Surrogate-model predictions

crystal, space group, case, method, result
C, Fd-3m, B on C's site next to interstitial H, ML-estimated HSE06, charge-conserving binding energy for B_C(-1) + H_i(0) → B_C–H_i(-1) -0.21 eV
HfZrO4, Pc, "complex of a single Hf vacancy and the La-on-Hf substitution at nearest-neighbour separation, an ordered alloy", ML-estimated HSE06, binding energy of the complex formed via La_Hf(-1) + v_Hf(-1) → La_Hf–v_Hf(-2) 0.53 eV
monoclinic ZrO2, -, As on O's site next to interstitial F, estimated HSE06, pair binding energy at total charge 0 1.53 eV
"SiGe, ordered as zinc blende (the real alloy is random)", -, interstitial F next to interstitial O, ML-predicted HSE06, binding energy with pair and constituents neutral 0.48 eV
α-quartz GeO2, P3121, nearest-neighbour pair of S substituting for O and Ba substituting for Ge, surrogate HSE06, neutral complex dissociation energy 2.82 eV
BN, F-43m, S on N's site next to interstitial N, surrogate HSE06, binding energy of the complex formed via S_N(+1) + N_i(-1) → S_N–N_i(0) 1.35 eV
zinc-blende CdTe, -, substitutional B on the Cd site with the P-on-Te substitution as its nearest neighbour, ML-estimated HSE06, binding energy evaluated at the conduction band's bottom 0.38 eV
4H-SiC, P63mc, vacancy on the Si sublattice directly beside Si at a site normally held by C, ML-estimated HSE06, pair binding energy (Si_C(+1) + v_Si(0) → Si_C–v_Si(+1)) 3.18 eV
silicon, -, first-neighbour pair formed by Ag substituting for Si and a single Sn atom replacing Si, ML-estimated HSE06, fixed-charge binding energy for Ag_Si(+1) + Sn_Si(0) → Ag_Si–Sn_Si(+1) 0.34 eV
"hafnon, HfSiO4", -, Cd_Si-F_i pair, ML-estimated HSE06, binding energy (Fermi level at mid-gap) -0.39 eV
"zircon, ZrSiO4", -, Re in place of one Zr atom next to S replacing an O atom, ML-estimated HSE06, binding energy for E_F pinned at mid-gap 0.51 eV
bixbyite Y2O3, -, C_i interstitial next to a Ni_i interstitial, ML-HSE06, binding energy of the complex formed via C_i(0) + Ni_i(+1) → C_i–Ni_i(+1) 0.71 eV